Estimates for ideal, clean interfaces

Within ML-predicted r²SCAN+rVV10, a Ga4GeO8(20-1) [C2/m]/BaZrO3(100) [Pm-3m] stack is found to have a W_sep of 0.71 J/m^2.

Within ML-predicted r²SCAN+rVV10, a Mo2C(010) [Pbcn]/NiMnSb(110) [F-43m] stack is found to have a W_sep of 3.24 J/m^2.

Within ML-predicted r²SCAN+rVV10, NbB(010) covered by Pd(111) (remark: this method has passed no lab check, and failed one on pairs that react) is found to have a W_sep of 4.94 J/m^2.

a TiSi2(010) [Cmcm]/NbGa3(101) [I4/mmm] stack was studied in ML-predicted r²SCAN+rVV10, where its W_sep equals 3.17 J/m^2.

Within ML-predicted r²SCAN+rVV10, a CoPt(101) [P4/mmm]/ScGe2(021) [Cmcm] stack is found to have a W_sep of 2.98 J/m^2.

Within ML-predicted r²SCAN+rVV10, a CoAsS(010) [Pca21]/Na2O(110) [Fm-3m] stack is found to have a W_sep of 0.74 J/m^2.

Si-ended Mo3Si(110) covered by Pd(001) was studied in ML-predicted r²SCAN+rVV10 (remark: this method has passed no lab check, and failed one on pairs that react), where its W_sep equals 4.3 J/m^2.

Pm-3n Nb3Ge(111) on P63/mmc Tb(10-11) was studied in ML-predicted r²SCAN+rVV10, where its W_sep equals 3.18 J/m^2.